Estimated by a model fitted to DFT

We ran estimated r2SCAN+rVV10 on K(110) on MoC(10−10) (tungsten carbide structure) (remark: this method has passed no lab check, and failed one on pairs that react) and found that its work of separation is 1.3 J/m².

When Pm-3m TiTc(111) on Fm-3m YH2(111) is calculated with estimated r2SCAN+rVV10, the work of separation is 2.5 J/m².

We ran estimated r2SCAN+rVV10 on I-42d ZnGeAs₂(101) on F-43m AlAs(110) and found that its work of separation is 0.9 J/m².

When I4/mmm TiAl3(101) on I4/mcm Nb5Ge3(110) is calculated with estimated r2SCAN+rVV10, the work of separation is 4.1 J/m².

We ran estimated r2SCAN+rVV10 on F-43m GaSb(110) on R-3m Ba₂PCl(10-14) and found that its work of separation is 0.6 J/m².

When Im-3m Mo(111) on Pm-3n V₃Sb(111) is calculated with estimated r2SCAN+rVV10, the work of separation is 4.9 J/m².

We ran estimated r2SCAN+rVV10 on Cmcm BaPd(010) on P-4m2 CdZnTe₂(100) [zincblende (110)] (remark: this method failed a lab check: work of separation) and found that its work of separation is 0.9 J/m².

When Pnma Pt₂Ge₃(100) on P6₃/mmc Nb₂GaC(10-10) is calculated with estimated r2SCAN+rVV10, the work of separation is 2.6 J/m².

We ran estimated r2SCAN+rVV10 on R-3 ZnGeO₃(0001) on R-3m Bi₂Se₃(0001) and found that its work of separation is 0.4 J/m².

When P-62m TaN(11-20) on P4/nmm BaHCl(101) is calculated with estimated r2SCAN+rVV10 (remark: this method failed a lab check: work of separation), the work of separation is 0.6 J/m².

We ran estimated r2SCAN+rVV10 on C2/m CuAl(10-1) on P4/mmm MnPt(001) and found that its work of separation is 3.4 J/m².

When Fm-3m TbAs(100) on Pa-3 PdSb₂(100) is calculated with estimated r2SCAN+rVV10, the work of separation is 0.9 J/m².

We ran estimated r2SCAN+rVV10 on Fm-3m Au(111) on P4/nmm HfSiS(001) and found that its work of separation is 0.8 J/m².

When Cmce Ga(001) on Pnma NiGe(101) is calculated with estimated r2SCAN+rVV10, the work of separation is 2.2 J/m².

When Pca21 ZrO2(100) on R-3 BaSnF6(01-12) is calculated with estimated r2SCAN+rVV10, the work of separation is 1.1 J/m².

We ran estimated r2SCAN+rVV10 on Im-3m W(110) on I-42d AgAlTe₂(110) (remark: this method failed a lab check: work of separation) and found that its work of separation is 2 J/m².

When Fd-3m C(111) on I-42d CuAlS2(101) is calculated with estimated r2SCAN+rVV10, the work of separation is 0.9 J/m².

We ran estimated r2SCAN+rVV10 on Pm-3m ZrRh₃(110) on F-43m LiZnN(110) (remark: this method failed a lab check: work of separation) and found that its work of separation is 2.5 J/m².

We ran estimated r2SCAN+rVV10 on Fm-3m Ag(110) on I4/mmm ZrH2(101) and found that its work of separation is 1.9 J/m².

We ran estimated r2SCAN+rVV10 on I4/mmm Mn2Au(001) on Fm-3m NaBr(100) (remark: this method failed a lab check: work of separation) and found that its work of separation is 0.5 J/m².

When P4/mmm TiAlN2(001) [rock salt (100)] on Fd-3m ZnRh2O4(100) is calculated with estimated r2SCAN+rVV10 (remark: this method failed a lab check: work of separation), the work of separation is 3.9 J/m².

We ran estimated r2SCAN+rVV10 on Fm-3m Ca(110) on R3m Ga₃PO₇(11-20) (remark: this method failed a lab check: work of separation) and found that its work of separation is 3.4 J/m².

When Pm-3m SrTl(100) on P-62m SrAs(10-10) is calculated with estimated r2SCAN+rVV10 (remark: this method failed a lab check: work of separation), the work of separation is 1.1 J/m².

When NbC(001) covered by V(110) is calculated with estimated r2SCAN+rVV10 (remark: this method has passed no lab check, and failed one on pairs that react), the work of separation is 4.4 J/m².